Learned estimates of DFT results for known or invented materials (not simulated directly).

Formula, Symmetry, Case, Method, Remark, Result
(0001) MnCoAs2 surface, "P-3m1, no. 164", -, ML-r²SCAN, -, work function 4.14 eV
amorphous Al7In7As3S83, -, -, ML-r2SCAN+rVV10, a learned potential made the glass, ΔEf -0.21 eV/atom
(100) Y6Ta2NbSi7W2C3 surface, "P-43m, no. 215", -, ML-PBEsol, -, surface energy σ 1.69 J/m2
β-Ga2O3(100) contacted by lithium, -, -, ML-r²SCAN, -, specific interfacial energy -6.17 J/m2
amorphous B57H27Zr16 (ρ = 2.170 g/cm³), -, -, ML-r2SCAN+rVV10, a learned potential made the glass, E 212 GPa
ordered ZnTe0.75S0.25, "R3m, no. 160", "sulfur-on-zinc antisite defect (S_Zn), in the growth that favours it most", ML-r2SCAN with HSE06 band edges, further charges may be stable, defect formation energy at mid-gap 2.34 eV
(0001) Tl3ScSi2Te6 surface, "P-31c, no. 163", -, ML-r2SCAN+rVV10, -, surface energy σ 0.24 J/m2
YNi on β-Ga2O3(100), -, -, ML-r2SCAN with HSE06 band edges, this method failed a lab check, n-type SBH 0.04 eV